compound & symmetry & functional & result \\
\hline
IrO9P3 & P-1, triclinic & ML-HSE06 hybrid DFT & high-frequency dielectric constant 2.72 \\
LaN6W2Y & Pc, monoclinic & ML-HSE06 hybrid DFT & high-frequency dielectric constant 9.5 \\
Mn2O3Se3WZn & P1, triclinic & ML-r²SCAN+U and HSE06 & high-frequency dielectric constant 5.78 \\
In2Te5 & I4/m, tetragonal & ML-r2SCAN meta-GGA & electronic part of the relative permittivity at the r²SCAN level 12.2 \\
AsCdPrSe & P3m1, trigonal & ML-r2SCAN meta-GGA & electronic part of the relative permittivity at the r²SCAN level 9.5 \\
Al2O4 & C2/m, monoclinic & ML-HSE06 hybrid DFT & high-frequency dielectric constant 2.95 \\
Li4Lu3GeF17 & P-3 & ML-r2SCAN meta-GGA & high-frequency dielectric constant 2.22 \\
CsKO7W2 & P6_322, hexagonal & ML-r2SCAN meta-GGA & electronic part of the relative permittivity at the r²SCAN level 3.75 \\